Crystal, Symmetry, Method, Ionization energy [eV]
LaBiO3(100) surface, "Pnma, #62", ML-r²SCAN+rVV10, 5.0